Estimated by a model fitted to DFT

ML-r²SCAN+rVV10 gives the interface between Pb (111) and Sr-terminated SrZrO$_3$ (010) (remark: this method failed a lab check: a work of adhesion's change between two substrates) an ideal work of separation (W$_{sep}$) of 0.61 J m-2.
ML-r²SCAN+rVV10 predicts that a PrB$_6$ (111)/BaTiF$_6$ (01$\bar{1}$2) stack (remark: this method failed a lab check: work of separation) has a separation work of 0.7 J m-2.
ML-r²SCAN+rVV10 predicts that a HoTl (110)/Lu$_2$WO$_6$ (101) stack (remark: this method failed a lab check: work of separation) has a separation work of 2.12 J m-2.
ML-r²SCAN+rVV10 gives a TiN (100)/SrZn$_2$P$_2$ (0001) stack (remark: this method failed a lab check: work of separation) a separation work of 0.9 J m-2.